Machine-learning estimates, not calculations

α-quartz SiO2, F on O's site next to interstitial Li; surrogate HSE06 (remark: shallow levels aren't counted); ε(0/-2) referenced to the valence band edge 7.66 eV
4H-SiC in P63mc, Sb_Si-O_i pair; ML-estimated HSE06 (remark: shallow levels aren't counted); transition level above valence band (+1/-1) 1.99 eV